C₅H₅O₄Cl [P-1, No. 2] by ML-r2SCAN+rVV10 → formation energy -0.59 eV per atom
Al₂O₃ with a crystalline MoPtN₂ metal gate by ML-r2SCAN (remark: a learned potential made the glass; this method failed a lab check) → effective work function 4.53 eV
Dy3Ho3Si6O20F2 [P21/c] by ML-r2SCAN → hole mass 10.8 m_e
Mg₂Sc₆Mn₆InCo₁₀ [P6₃/mmc, No. 194] by ML-r2SCAN → plasma frequency 1.98 eV
Ba5CaSe6 [C2/m], (10-1) surface, from the bulk band edges by ML-HSE06 → ionization potential 4.87 eV
diamond(110) with a MoNi₃ overlayer by ML-r2SCAN → interface energy 3.81 J/m²
MgZn2Be2Te5 [Pc] by ML-r2SCAN+rVV10 → estimated band gap 2.47 eV
MgTi₆MoN₈ [Fm-3m, No. 225], (100) surface plane by ML-r2SCAN → work function 2.84 eV
La₇Pu₃Ni₃W₂O₃₀ [P-1, No. 2] by ML-r2SCAN+U (remark: without LO-TO splitting) → highest zone-center phonon frequency 812 cm⁻¹
LiK₂GaCl₆ [Fm-3m, No. 225] by ML-HSE06 → estimated band gap 4.22 eV
HfZr₃GaAs₃ [P6₃/mmc, No. 194], (10-10) surface plane by ML-RPBE → adsorption energy of S by RPBE -2.15 eV
Li2NiPuO6 [P21/c] by ML-HSE06 → estimated band gap 1.51 eV
amorphous SiO2/HfO2 with an oxide layer of 75% Sc and 25% La by ML-r2SCAN (remark: a learned potential made the glass; this method failed a lab check; the HfO2 is largely crystalline) → threshold shift -0.282 V
BaTiAu₂Sn₂ [I-42d, No. 122], temperature: 300 by ML-r2SCAN → mean lattice thermal conductivity with one isotope of each element at 300 K by the Boltzmann equation in r2SCAN 2.16 W/(m K)
NiPt4Se5 [P42/mmc] by ML-r2SCAN → shear modulus 25.7 GPa
K₅SbO₅ [Pm-3n, No. 223] by ML-r2SCAN → electronic permittivity 2.74
V₁₃Cr₃ [Amm2, No. 38], (111) surface plane by ML-r2SCAN → work function 3.99 eV
In₃Hf₆N₅ [P6₃/mmc, No. 194] by ML-r2SCAN → estimated band gap 0.00 eV
CuBSeS [Cc], Se on B's site, in the growth that favours it most by ML-r2SCAN with HSE06 band edges (remark: further charges may be stable) → formation energy with Fermi level in mid gap 3.29 eV
Zr₂TiN₃ [P-3m1, No. 164], (10-10) surface plane by ML-r2SCAN → work function 3.43 eV
Tl3In3S7 [Pmc21] by ML-r2SCAN, without spin-orbit coupling, over all directions → mean electron effective mass 0.44 electron masses
interface of In₀.₂₅Ga₀.₇₅As₀.₇₅Sb₀.₂₅ with In₀.₁₂₅Al₀.₇₅Ga₀.₁₂₅As₀.₆₂₅Sb₀.₃₇₅ (substrate: InP(001)) by ML-HSE06 + spin-orbit coupling (remark: this method failed a lab check) → electron barrier from the first layer into the second 0.79 eV
Pa2SnS6 [C2/c], I on S's site by ML-r2SCAN+rVV10 with HSE06 band edges (remark: further charges may be stable) → transition level above valence band (+1/0) 1.53 eV
Zn₂As₂S₆ [R-3, No. 148], (0001) surface plane by ML-r2SCAN+rVV10 → ionization potential 6.33 eV